BaAgMgF7 (P21/c) by ML-r2SCAN => mean electron mass 22.5 m_e
monoclinic Na5SbO5 (No. 12) by ML-HSE06 with spin-orbit coupling where it matters, over all directions => mean electron mass 0.41 m_e
Na2AsF6 (C2/m) by ML-r²SCAN+U => mean electron mass 5.5 m_e
cubic Ba2LaNbO6 (No. 225) by ML-r2SCAN => mean electron mass 0.79 m_e
tetragonal Ac3CoO6 (No. 91) by ML-r2SCAN => mean electron mass 22.6 m_e
monoclinic Ca3Te2I2 (No. 15) by ML-r²SCAN+rVV10 => mean electron mass 0.60 m_e
monoclinic Mg2Zr4Ti5Cu2N14 (No. 5) by ML-r2SCAN => mean electron mass 0.72 m_e
monoclinic MoTe2O8 (No. 12) by ML-r²SCAN+U+rVV10 => mean electron mass 0.86 m_e
CaIn2O4 (P4122) by ML-r2SCAN => mean electron mass 0.29 m_e
rhombohedral SrNi2(PO4)2 (No. 148) by ML-r²SCAN+U => mean electron mass 21.3 m_e
orthorhombic HfTiN2Br2 (No. 25) by ML-r²SCAN+rVV10 => mean electron mass 0.60 m_e
rhombohedral V5Si3Pt2Se15 (No. 148) by ML-r²SCAN+rVV10 => mean electron mass 2.22 m_e
monoclinic SrCuAgF7 (No. 5) by ML-r²SCAN+U => mean electron mass 7.0 m_e
rhombohedral Cd2FeV3O8 (No. 166) by ML-r²SCAN+U => mean electron mass 9.1 m_e
AgCrHfS4 (Cm) by ML-r2SCAN => mean electron mass 0.86 m_e
rhombohedral ZrSnO3 (No. 167) by ML-r²SCAN+rVV10 => mean electron mass 0.56 m_e
Ba6Ga6Se7S17 (P1) by ML-r²SCAN+rVV10, without spin-orbit coupling, over all directions => mean electron mass 1.42 m_e
tetragonal ordered Mg3Sb0.5P1.5 (No. 122), carriers: electrons by ML-HSE06 with spin-orbit coupling where it matters, over all directions => mean electron mass 0.35 m_e
Rb3SbBr6 (P42/m) by ML-r²SCAN+rVV10 => mean electron mass 1.12 m_e
Fe7Ge2O12 (C2/c) by ML-r²SCAN+U => mean electron mass 6.9 m_e
triclinic KRb2Tl3Ge3S9 (No. 2) by ML-r2SCAN => mean electron mass 1.17 m_e
hexagonal RbTl2C3Br6Cl3 (No. 187) by ML-r²SCAN+U+rVV10 => mean electron mass 1.01 m_e
Cs8AuTl3In5Ga3 (R-3) by ML-r²SCAN+rVV10 => mean electron mass 0.94 m_e
rhombohedral Gd2H4Se (No. 166) by ML-r2SCAN => mean electron mass 1.67 m_e
La3BiGeS7 (P1) by ML-r2SCAN => mean electron mass 1.11 m_e
monoclinic Cs2Tl3Cl5 (No. 12) by ML-r²SCAN+rVV10 => mean electron mass 0.68 m_e
Br12H19BiCl2N2 (P-1) by ML-r²SCAN+rVV10 => mean electron mass 1.65 m_e
KZnSb (F-43m) by ML-r2SCAN => mean electron mass 0.102 m_e
Se24H20Br2O2 (P-1) by ML-r²SCAN+rVV10 => mean electron mass 1.88 m_e
Cs3K5Tc3I2F26 (P21) by ML-r2SCAN => mean electron mass 41 m_e
trigonal Mg2VI6 (No. 162) by ML-r²SCAN+U => mean electron mass 3.3 m_e
cubic BaSrAuBi (No. 216) by ML-r²SCAN+rVV10 => mean electron mass 0.167 m_e